# Properties predicted by machine learning for known or invented materials (not calculations)

ML-r2SCAN gives AgCrHfSe4 in #74 a C13 of 59 GPa. ML-r²SCAN+U gives Ba2Y2Mn4O11 in #65 a C13 of 89 GPa. ML-r²SCAN+U predicts that K2VF5·H2O in #15 has a C13 of 22 GPa. ML-r²SCAN+U predicts that NaCoAsO4 in #62 has a C13 of 59 GPa. ML-r2SCAN predicts that Mg3Sc2Ni7As3P4 in #63 has a C13 of 91 GPa. ML-r2SCAN predicts that YTm3Ga14Ag2Pd12 in P-4m2 has a C13 of 106 GPa. ML-r2SCAN predicts that Ti4CdIn8FeN11 in #6 has a C13 of 73 GPa. ML-r2SCAN gives HfMoAl in Imma a C13 of 120 GPa. ML-r²SCAN+rVV10 predicts that GaSnAsSe in #156 has a C13 of 13 GPa. ML-r2SCAN predicts that MoNi5Zn4 in P4/mmm has a C13 of 160 GPa. ML-r2SCAN predicts that Cu2RhIn in #123 has a C13 of 130 GPa. ML-r²SCAN+rVV10 gives In2Po3 in Imm2 a C13 of 17 GPa. ML-r2SCAN predicts that Ca2Ir3Si in Cmmm has a C13 of 102 GPa. ML-r²SCAN+U predicts that HfVO3 in #194 has a C13 of 128 GPa. ML-r2SCAN gives La2C2Bi in #15 a C13 of 37 GPa. ML-r2SCAN gives Mg6Zn3InAg2 in #111 a C13 of 45 GPa.